ordered Rb0.2Na0.8Br [I4/m, no. 87] by ML-r2SCAN+rVV10 => electron mass (in the ab plane) 0.34 m_e
Tm2Ta3Si4 [P21/c, no. 14] by ML-DFT-r2SCAN => density 10.6 g/cm³
Ti2CoIr [Fm-3m] by ML-DFT-r2SCAN => states at Fermi level with spin-orbit coupling 0.512 per eV per atom
Zr2Sc12Sn3N10 [P4mm, no. 99] by ML-DFT-r2SCAN => colour CIELAB (L*) 70.2
Ca2Y2OSe2F2 [P-1, no. 2] by ML-DFT-r2SCAN => gap slope with pressure -3 meV/GPa
Sc4TiTe2S [P2/m, no. 10] by ML-DFT-r2SCAN => reflectance (dip in reflectance) 34.3 %
V2W3Al [C2/m, no. 12] by ML-DFT-r2SCAN => rms Fermi velocity 2.42 ×10⁵ m/s
Sc8PdMg2 [C2/m, no. 12] by ML-DFT-r2SCAN => elastic constant (C13) 37 GPa